Estimates, from a fitted model

compound | ML-estimated band gap [electronvolts]
Al2ZnS3.7Se0.3, 3.8
Sr2ZnCu2S1.5Se0.5O2, 2.5
H2CCl6 (P-3m1), 6.2
Y2Sr3Ge3O12, 4.9
rubidium aluminum silver selenide (Rb2Al3AgSe6), 2.7
Sc0.99Al0.01CuSSe, 1.6
Cu1.18Ag0.82ZnSiSe4, 2.2
bismuth iron nickel oxide (BiFe0.97Ni0.03O3), 2.3
ytterbium mercury sulfide (Yb2HgS4) (Fd-3m), 2.0
aluminum cerium indium sulfide (Al0.18CeIn2.82S6), 1.4
In2HgS2.8Se1.2, 1.7
calcium copper ruthenium oxide (Ca2CuRuO6), 0.55
EuCa2SnSe4 (Ama2), 1.7
AlBi3TeO9, 3.0
Ag2MgSiS4, 3.3
HgRbSbS3, 2.2
H4Pb3C4I4O4, 3.1
Bi2InSe4Cl, 1.1
Cs4SbAs3Se7, 1.6
Rb0.4Cs1.6PS3, 3.6
Tl2P2IrS7, 1.9
zinc europium sulfide (Zn0.92Eu0.08S), 3.1
I4Se, 1.2
cesium gallium indium selenide (CsGa0.9In0.1Se2) (C2/c), 2.7